Rough figures, taken from calculations and perturbed at random

The Sc_Si-V_Si complex in 4H-SiC was studied in approximate HSE06 (remark: Sc_Si–v_Si(-3) can rearrange into a lower defect; Sc_Si–v_Si can rearrange into a lower defect; v_Si can rearrange into a lower defect), where its energy lowering upon pairing, Sc_Si(-1) + v_Si(-2) → Sc_Si–v_Si(-3) equals -0.45 eV.
The nearest-neighbour configuration of one Al atom in place of a host Ga atom and one C atom in place of a host N atom in wurtzite GaN (P63mc) was studied in approximate HSE06, where its binding energy (positive if they attract) (Al_Ga(0) + C_N(0) → Al_Ga–C_N(0)) equals 0.05 eV.
Mg on Hf's site next to Ti on Hf's site in monoclinic HfO2 (P21/c) was studied in approximate HSE06, where its binding energy in the neutral charge state equals 0.32 eV.
The Ta_Zr-V_O pair in baddeleyite (ZrO2) was studied in approximate HSE06, where its binding energy associated with Ta_Zr(0) + v_O(-1) + 2 e⁻ → Ta_Zr–v_O(-3) equals 1.13 eV.
The Ca_La-V_O pair in rhombohedral LaAlO3 was studied in approximate HSE06, where its reaction energy gain for Ca_La(0) + v_O(+2) → Ca_La–v_O(+2) equals 0.02 eV.
A complex of a B_Si substitution and Te in place of one Si atom in silicon was studied in approximate HSE06, where its charge-neutral pair binding energy equals 1.08 eV.
Within approximate HSE06, a complex of a vacant O site and a H_i interstitial in argutite (GeO2) (remark: the atom fills the vacancy) is found to have a neutral-state association energy of 1.49 eV.
Within approximate HSE06, the 1NN complex of O at an interstitial site with an interstitial O atom in α-Al2O3 (remark: O_i–O_i(-4) may not be converged) is found to have a binding energy of the -4 complex of -0.22 eV.